Estimates, from a fitted model

# ML-estimated elastic modulus E [GPa]; ML-estimated ΔH_f [eV/atom]
Mo5SiB1.5P0.5 is 350 -0.41
Ti3Si0.85Ge0.15C2 is 330 -0.9
Ta0.9Re0.1 is 230 -0.10
Zr0.9Nb0.1C is 410 -1.0
BiC4NbWZr is 280 -0.37
Mo3N2 is 390 -0.37
Au8Mn3Sr8 is 47 -0.53
CNb4Si4Ti [Fm-3m] is 310 -0.69